A fitted model's guesses for possibly hypothetical materials:

monolayer PdSe2 on Cu(110) by ML-r2SCAN+rVV10 with HSE06 band edges (remark: this method failed a lab check) -> electron barrier 0.87 eV
ZnTe(110)–RuGa interface by ML-r2SCAN with HSE06 band edges (remark: this method failed a lab check) -> electron barrier 1.20 eV
amorphous BiCaTaZrOx (Bi:Ca:Ta:Zr = 70:12:9:9) by ML-r2SCAN+rVV10 (remark: a learned potential made the glass) -> formation energy -1.94 eV/atom
TiZn3 on Si(110) by ML-r2SCAN -> interface energy 0.56 J/m²
ZnSe(110)–CuAl interface by ML-r2SCAN -> interface energy 0.92 J/m²
GaMgAgF6 (P-31c) by ML-r2SCAN -> estimated band gap 2.98 eV
InMg2AgS4 (I-42m), (102)-oriented surface by ML-RPBE -> adsorption energy of H by RPBE 0.66 eV
VLi4F7 (F-43m), (210)-oriented surface by ML-r2SCAN+U -> ionization potential 5.18 eV
double-layer Ti by ML-r2SCAN+rVV10 (remark: this method failed a lab check) -> work of separation 0.370 J/m²
Pm-3m MgPd(110) on P-43m Cu3VSe4(110) by ML-r2SCAN+rVV10 with HSE06 band edges (remark: this method failed a lab check) -> electron barrier 0.60 eV
Y6P3SeS2 (C2/m) by ML-r2SCAN -> estimated band gap 0.00 eV
Ga(010) bonded to Sn-terminated Zr2SnC(0001) by ML-r2SCAN+rVV10 (remark: this method failed a lab check) -> work of separation 1.86 J/m²
monolayer WSSe (S side down) on Zn(0001) by ML-r2SCAN+rVV10 -> unrelaxed work of separation 0.45 J/m²
a-Ge0.45Se0.41Te0.14 by ML-r2SCAN with HSE06's shift (remark: a learned potential made the glass; this method failed a lab check) -> estimated Tauc gap 0.79 eV
SnZrAgS4 (Imma) by ML-r2SCAN -> energy of formation -0.95 eV per atom
CaZr3N3H (Pm-3m) by ML-r2SCAN -> resistivity at 300 K 26.0 μΩ cm
HfAlN2 (C2/m), (201)-oriented surface by ML-r2SCAN -> surface energy 1.44 J/m²
Fe6Ga2B (P-3m1), (01-14) surface by ML-r2SCAN -> surface energy 1.87 J/m²
a-Se0.43S0.38As0.19 by ML-r2SCAN+rVV10 (remark: a learned potential made the glass) -> density 3.49 g/cm³
HgCsAsO4 (P-1) by ML-r2SCAN -> hole mass 4.9 m_e
GaMg (Pm-3m) by ML-r2SCAN -> resistivity at 300 K 7.7 μΩ cm
AlPtSc (Cmcm) by ML-r2SCAN -> resistivity at 300 K 26.6 μΩ cm
YCoSi (Pnma), (001) surface by ML-r2SCAN -> work function 2.49 eV
YAg(100)/CdP2(100) interface by ML-r2SCAN+rVV10 with HSE06 band edges (remark: this method failed a lab check) -> electron barrier 0.76 eV
TaPt3 on BP(110) by ML-r2SCAN -> interface energy 1.84 J/m²
amorphous Co71Ta29 oxide by ML-r2SCAN+rVV10 (remark: a learned potential made the glass) -> formation energy -2.24 eV/atom
Ru on BAs(001) by ML-r2SCAN -> interface energy 1.43 J/m²
PaCo3B2 (P6/mmm), (10-13) surface by ML-PBEsol -> work function 4.01 eV
La3UAl6Co6C6 (P4mm), (100) surface by ML-r2SCAN -> surface energy 1.62 J/m²
Tc3Ba4O10 (I4/mmm), Rb_Ba by ML-r2SCAN with HSE06 band edges (remark: further charges may be stable) -> transition level above valence band (+1/0) 0.32 eV
Bi6TeO12 (R-3) by ML-r2SCAN -> static permittivity 27.5
Tl4HgI6 (F222) by ML-r2SCAN+rVV10 -> hole mass 1.07 m_e